{"formula": "H-terminated diamond(100) contacted by ZrNi3", "xc": "ML-r2SCAN meta-GGA", "interface energy [J/m²]": 2.21}
{"formula": "CdTe(001) contacted by ScIr2", "xc": "ML-r2SCAN meta-GGA", "interface energy [J/m²]": 0.54}
{"formula": "Si(100) contacted by Sc5Si3, with segregated F", "xc": "ML-r2SCAN meta-GGA", "interface energy [J/m²]": -0.36}
{"formula": "Si(100) contacted by PdCu, with segregated Bi", "xc": "ML-r2SCAN meta-GGA", "interface energy [J/m²]": -0.55}
{"formula": "In2AsP(001) contacted by Ti3Ga", "xc": "ML-r2SCAN meta-GGA", "interface energy [J/m²]": -0.32}
{"formula": "GaN(000-1) contacted by TiAl3", "xc": "ML-r2SCAN meta-GGA", "interface energy [J/m²]": -0.75}
{"formula": "AlGaN2(10-10) contacted by Tm", "xc": "ML-r2SCAN meta-GGA", "interface energy [J/m²]": -2.75}
{"formula": "4H-SiC(0001) contacted by Mo3Si", "xc": "ML-r2SCAN meta-GGA", "interface energy [J/m²]": 2.24}
{"formula": "SiGe(110) contacted by TiAl", "xc": "ML-r2SCAN meta-GGA", "interface energy [J/m²]": 0.36}
{"formula": "Si(100) contacted by CrSi", "xc": "ML-r2SCAN meta-GGA", "interface energy [J/m²]": 1.77}
{"formula": "c-BN(001) contacted by Ta2C", "xc": "ML-r2SCAN meta-GGA", "interface energy [J/m²]": 3.90}
{"formula": "AlN(0001) contacted by Hf3Si2", "xc": "ML-r2SCAN meta-GGA", "interface energy [J/m²]": 2.16}
{"formula": "CdSe(0001) contacted by ScSe", "xc": "ML-r2SCAN meta-GGA", "interface energy [J/m²]": -0.72}
{"formula": "ZnS(110) contacted by Ni2Ge", "xc": "ML-r2SCAN meta-GGA", "interface energy [J/m²]": 1.33}
{"formula": "InAlP2(110) contacted by PdCu", "xc": "ML-r2SCAN meta-GGA", "interface energy [J/m²]": -0.13}
{"formula": "BeTe(001) contacted by Eu", "xc": "ML-r2SCAN meta-GGA", "interface energy [J/m²]": -3.10}
{"formula": "InAs(110) contacted by Mo2N", "xc": "ML-r2SCAN meta-GGA", "interface energy [J/m²]": 1.19}
{"formula": "Cr3Ge on 3C-SiC(001)", "xc": "ML-r2SCAN meta-GGA", "interface energy [J/m²]": 2.58}
{"formula": "Ge(110) contacted by Hf5Sn3", "xc": "ML-r2SCAN meta-GGA", "interface energy [J/m²]": 0.08}
{"formula": "InGaAs2(110) contacted by NbS", "xc": "ML-r2SCAN meta-GGA", "interface energy [J/m²]": 0.32}
{"formula": "Ti3Pd5 on InAlP2(001)", "xc": "ML-r2SCAN meta-GGA", "interface energy [J/m²]": 0.05}
{"formula": "Ge(110) contacted by Zr6FeAl2", "xc": "ML-r2SCAN meta-GGA", "interface energy [J/m²]": -0.49}
{"formula": "Pd2B on AlGaAs2(001)", "xc": "ML-r2SCAN meta-GGA", "interface energy [J/m²]": 0.58}
{"formula": "InAlP2(001) contacted by ScPd3", "xc": "ML-r2SCAN meta-GGA", "interface energy [J/m²]": 0.21}
{"formula": "BP(001) contacted by Cd", "xc": "ML-r2SCAN meta-GGA", "interface energy [J/m²]": 0.96}
{"formula": "AlN(000-1) contacted by PdSn3", "xc": "ML-r2SCAN meta-GGA", "interface energy [J/m²]": 1.74}
{"formula": "Si(111) contacted by CrB, with segregated S", "xc": "ML-r2SCAN meta-GGA", "interface energy [J/m²]": 1.41}
{"formula": "LaCu2 on 3C-SiC(001)", "xc": "ML-r2SCAN meta-GGA", "interface energy [J/m²]": 1.31}
{"formula": "diamond(111) contacted by CaPb3", "xc": "ML-r2SCAN meta-GGA", "interface energy [J/m²]": 3.39}
{"formula": "Mo8P5 on AlP(110)", "xc": "ML-r2SCAN meta-GGA", "interface energy [J/m²]": 1.44}
{"formula": "La5Si3 on ZnS(110)", "xc": "ML-r2SCAN meta-GGA", "interface energy [J/m²]": -2.02}
{"formula": "In2AsP(001) contacted by Ca", "xc": "ML-r2SCAN meta-GGA", "interface energy [J/m²]": -3.49}